{"formula": "Li6PbCd2O6", "sg": "R-3", "case": "neutral oxygen vacancy, O-rich", "xc": "ML-DFT (r2SCAN)", "E_f [eV]": 4.28}
{"formula": "glassy (Zr0.71Si0.25Hf0.04)O2", "xc": "ML-DFT (r2SCAN)", "remark": "a learned potential made the glass", "total dielectric constant (electronic + ionic)": 17.1}
{"formula": "MgSn24S53", "sg": "Cm", "case": "(111)-oriented surface", "xc": "ML-r2SCAN+rVV10", "IP [eV]": 5.99}
{"formula": "HfIr3(110) grown on rhombohedral LaAlO3(0001), fit 3", "xc": "ML-r2SCAN+rVV10", "remark": "this method failed a lab check", "ideal work of separation [J/m²]": 2.07}
{"formula": "silicon diselenide", "sg": "P21/c", "case": "phosphorus-for-silicon substitution", "xc": "ML-r2SCAN with HSE06 band edges", "remark": "further charges may be stable", "acceptor ionization energy (−1/0) [eV]": 1.91}
{"formula": "Sr-doped Mo at 850 K", "xc": "ML-DFT (r2SCAN)", "ΔG_seg (bulk → GB) [eV]": -2.21}
{"formula": "RaLu2Te4", "sg": "Pnma", "case": "(100)-oriented surface", "xc": "ML-DFT (PBEsol)", "IP [eV]": 4.11}
{"formula": "Mg4Sn4TeSe6S4", "sg": "I-4m2", "case": "at 300 K", "xc": "ML-r2SCAN+rVV10", "phonon thermal conductivity of the isotopically pure crystal [W/m-K]": 3.4}